Estimates for ideal, clean interfaces

formula, method, remark, result
antifluorite Rh₂P(111)/orthorhombic BaI₂(001), ML-estimated r²SCAN+rVV10, this method failed a lab check: work of separation, separation work 0.72 J m⁻²
WC-type MoP(10-10)/orthorhombic Zr₂Se(010), ML-estimated r²SCAN+rVV10, -, separation work 3.1 J m⁻²
Cmcm NiB(111) on P63/mmc Ti2GaC(0001), ML-estimated r²SCAN+rVV10, -, separation work 4.96 J m⁻²
I4/mcm Ir3Si(101) on P63/m AcCl3(10-10), ML-estimated r²SCAN+rVV10, this method failed a lab check: work of separation, separation work 0.58 J m⁻²
hexagonal MoN(10-11)/hexagonal LaZn₅(10-10), ML-estimated r²SCAN+rVV10, -, separation work 2.78 J m⁻²
Cmcm ZrSi(010) on P213 RhSi(110), ML-estimated r²SCAN+rVV10, -, separation work 2.52 J m⁻²
orthorhombic ScGe₂(021)/fcc Pd(100), ML-estimated r²SCAN+rVV10, -, separation work 3.74 J m⁻²
C49 ZrSi₂(010)/hexagonal AlN(11-20), ML-estimated r²SCAN+rVV10, this method failed a lab check: work of separation, separation work 3.25 J m⁻²
anti-Ruddlesden–Popper Ca₄Bi₂O(001)/rock-salt LiI(100), ML-estimated r²SCAN+rVV10, -, separation work 0.31 J m⁻²
TaN(10-10) [P-62m]/tetragonal CuInS₂(110), ML-estimated r²SCAN+rVV10, this method failed a lab check: work of separation, separation work 2.31 J m⁻²
MoSi2-type TaNi₂(001)/tetragonal BaCu₂O₂(001), ML-estimated r²SCAN+rVV10, this method failed a lab check: work of separation, separation work 2.03 J m⁻²
rock-salt InTe(111)/hexagonal perovskite Ba₅Nb₄O₁₅(0001), ML-estimated r²SCAN+rVV10, this method failed a lab check: work of separation, separation work 0.38 J m⁻²
Fm-3m GdSb(100) on 6H SiC(0001)B, ML-estimated r²SCAN+rVV10, this method failed a lab check: work of separation, separation work 2.44 J m⁻²
fluorite-type PtIn₂(111)/rhombohedral NaErS₂(10-14), ML-estimated r²SCAN+rVV10, this method failed a lab check: work of separation, separation work 0.74 J m⁻²
cubic YPt₃(100)/tetragonal TaMoN(001), ML-estimated r²SCAN+rVV10, -, separation work 2.69 J m⁻²
YAlO₃(010) covered by Li(110), ML-estimated r²SCAN+rVV10, this method failed a lab check: a work of adhesion's change between two substrates, ideal work of separation (W_sep) 2.96 J m⁻²